| crystal | symmetry | case | functional | remark | VBM depth below vacuum [eV] |
|---|---|---|---|---|---|
| CuGa3P2Se2(112) slab | P-4m2, tetragonal | from the bulk band edges | ML-HSE06 | - | 5.4 |
| CsCdGaF6(10-2) slab | P21, monoclinic | from the bulk band edges | ML-HSE06 | - | 9.6 |
| LiLuO2 | I41/amd | (001) surface, from the bulk band edges | ML-r²SCAN | - | 4.5 |
| NiP2O6(10-12) slab | P-31m, trigonal | from the bulk band edges | ML-r2SCAN+U | - | 8.6 |
| Sr2SiSe4 | Pnma | (010) surface, from the bulk band edges | ML-r2SCAN+rVV10 | - | 5.5 |
| Sr3Cr2MoO9(11-20) slab | P63mc, hexagonal | from the bulk band edges | ML-r2SCAN+U | - | 5.4 |
| Mn7(PO4)6(100) slab | P-1, triclinic | from the bulk band edges | ML-r²SCAN | - | 6.4 |
| Bi6WS12 | R-3 | (11-20) surface, from the bulk band edges | ML-r²SCAN | - | 5.1 |
| Ba6CaZr(BO3)6(4-3-11) slab | R-3, rhombohedral | from the bulk band edges | ML-r²SCAN | - | 5.7 |
| Sr3Li3Y3In4Se6S13(001) slab | P212121, orthorhombic | from the bulk band edges | ML-r²SCAN | - | 6.0 |
| KYMgCl6(10-10) slab | P-31c, trigonal | from the bulk band edges | ML-HSE06 | - | 8.6 |
| Mg4HfN4(100) slab | I-4, tetragonal | from the bulk band edges | ML-HSE06 | - | 4.7 |
| CdGe(PO4)2(10-1) slab | C2/m, monoclinic | from the bulk band edges | ML-HSE06 | - | 9.3 |
| Ba2SrCaSe4(001) slab | P2/m, monoclinic | from the bulk band edges | ML-HSE06 | - | 3.9 |
| Cs4Y4BeCd3S12 | P-3 | (0001) surface, from the bulk band edges | ML-HSE06 | - | 3.5 |
| BaBPS4(101) slab | Pnma, orthorhombic | from the bulk band edges | ML-HSE06 | - | 6.2 |
| La2Al2Fe2Cu2Bi2O15(001) slab | Pbam, orthorhombic | from the bulk band edges | ML-HSE06 | - | 5.9 |
| K3GeTe3(010) slab | P21/c, monoclinic | from the bulk band edges | ML-HSE06 | - | 3.9 |
| Sr3AlP3(100) slab | Cmce, orthorhombic | from the bulk band edges | ML-r2SCAN+rVV10 | - | 3.6 |
| ZnGa2O4(110) slab | Fd-3m, cubic | from the bulk band edges | ML-HSE06 | - | 8.2 |
| Ag2SeO4(001) slab | C2/c, monoclinic | from the bulk band edges | ML-HSE06 | - | 7.4 |
| Y2CrO6 | C2/c | (110) surface, from the bulk band edges | ML-r²SCAN | - | 7.4 |
| AgInTe2(001) slab | Pna21, orthorhombic | from the bulk band edges | ML-r²SCAN | - | 5.1 |
| tetragonal NdNbO4(112) slab | - | from the bulk band edges | ML-r²SCAN | 4f levels left out | 7.5 |
| MgBa4Te5(100) slab | I-4m2, tetragonal | from the bulk band edges | ML-HSE06 | - | 4.9 |
| AgSeF5 | Pnma | (201) surface, from the bulk band edges | ML-HSE06 | - | 8.2 |
| K2MgCl4(100) slab | Pbam, orthorhombic | from the bulk band edges | ML-HSE06 | - | 7.7 |
| CuMgAlTe3(101) slab | P21, monoclinic | from the bulk band edges | ML-r2SCAN+rVV10 | - | 5.2 |
| Y16RuW7O48(010) slab | P1, triclinic | from the bulk band edges | ML-HSE06 | - | 6.4 |
| PrIn7Se20 | Cm | (20-1) surface, from the bulk band edges | ML-HSE06 | 4f levels left out | 5.7 |
| TeSeO4(010) slab | Cc, monoclinic | from the bulk band edges | ML-HSE06 | - | 7.9 |